Estimated by a model fitted to DFT

With ML-predicted r²SCAN+rVV10, we obtain for a Mo3Ge(110)/ZnSe(110) junction (remark: this method failed a lab check: work of separation) a work of interfacial separation of 2.2 J m⁻².
With ML-predicted r²SCAN+rVV10, we obtain for a Gd2BiO2(103)/Au(111) junction a work of interfacial separation of 1.2 J m⁻².
Calculations on Cmc21 SrBi2Ta2O9(100) on R-3m RbLaO2(10-14) with ML-predicted r²SCAN+rVV10 yield a work of interfacial separation of 1.2 J m⁻².
Calculations on a BaAg5(0001)/V3Sb(111) junction with ML-predicted r²SCAN+rVV10 yield a work of interfacial separation of 2.3 J m⁻².
With ML-predicted r²SCAN+rVV10, we obtain for a PrPt2(111)/Fe3Si(110) junction a work of interfacial separation of 3.2 J m⁻².
With ML-predicted r²SCAN+rVV10, we obtain for a HfSi2(010)/ZnIn2Se4(100) junction (remark: this method failed a lab check: work of separation) a work of interfacial separation of 1.3 J m⁻².
With ML-predicted r²SCAN+rVV10, we obtain for a Mo3Ge(100)/Ge(111) junction (remark: this method failed a lab check: work of separation) a work of interfacial separation of 3.1 J m⁻².
With ML-predicted r²SCAN+rVV10, we obtain for an Ir(110)/La2Zr2O7(110) junction (remark: this method failed a lab check: work of separation) a work of interfacial separation of 1.5 J m⁻².
Calculations on a Cu2GeSe3(010)/Ca3VN3(001) junction with ML-predicted r²SCAN+rVV10 yield a work of interfacial separation of 1.7 J m⁻².
Calculations on an InTe(111)/CrB(021) junction with ML-predicted r²SCAN+rVV10 yield a work of interfacial separation of 2.5 J m⁻².
Calculations on CuPd(110) on Sc2Si2O7(110) (thortveitite structure) with ML-predicted r²SCAN+rVV10 (remark: this method failed a lab check: a work of adhesion's change between two substrates) yield a work of separation (WoS) of 1 J m⁻².
With ML-predicted r²SCAN+rVV10, we obtain for an Ag3Sn(100)/MgSiAs2(100) junction (remark: this method failed a lab check: work of separation) a work of interfacial separation of 1.1 J m⁻².
Calculations on a Pd7Se2(001)/ZrTe3(001) junction with ML-predicted r²SCAN+rVV10 yield a work of interfacial separation of 1.3 J m⁻².
Calculations on the WSi2(001)–Ni(111) interface with ML-predicted r²SCAN+rVV10 (remark: this method has passed no lab check, and failed one on pairs that react) yield a work of separation (WoS) of 4.6 J m⁻².
Calculations on a Ta2C(0001)/CaTi2O4(001) junction with ML-predicted r²SCAN+rVV10 yield a work of interfacial separation of 2.6 J m⁻².
Calculations on a Pd4Se(001)/DyH2(110) junction with ML-predicted r²SCAN+rVV10 yield a work of interfacial separation of 3.1 J m⁻².